These calculated values have been blurred a little, so none is exact

1. monoclinic HfO2 [P21/c], Sc on Hf's site next to Zr on Hf's site: approximate hybrid DFT (HSE06) (0/−) charge transition level above the VBM 0.7 eV